Compound	Theory	Compression modulus [GPa]
ThCr2Si2-type PrCo₂P₂	ML-r2SCAN	122